# Properties predicted by machine learning for possibly hypothetical materials

- Zr₆SN₄O₂ in P-62m: ML-r²SCAN E_f -2.23 eV per atom
- In₅Zn₄Pt in P4/mmm: ML-r²SCAN E_f -0.04 eV per atom
- La2Ga10Pt7Rh2 in P4/mmm: ML-r²SCAN E_f -0.85 eV per atom
- CsHg2PH2 in Cmcm: ML-r²SCAN E_f -0.15 eV per atom
- CeMo₆Se₆S₂ in R-3: ML-r²SCAN E_f -0.94 eV per atom
- ZrAu₂Zn₂₀ in Fd-3m: ML-r²SCAN E_f -0.15 eV per atom
- Zn₁₈MoOsRh₂ in Fm-3m: ML-r²SCAN E_f -0.11 eV per atom
- ScSb₃O₆ in P2₁/m: ML-r2SCAN+D4 E_f -1.95 eV per atom